These calculated values have been blurred a little, so none is exact

monoclinic HfO2, C on the O sublattice and an extra H atom between lattice sites on neighbouring sites by approximate HSE06 (remark: C_O–H_i(+7) may not be converged; C_O–H_i(+5) may not be converged) => ε(+7/+5) measured down from the conduction band edge 3.92 eV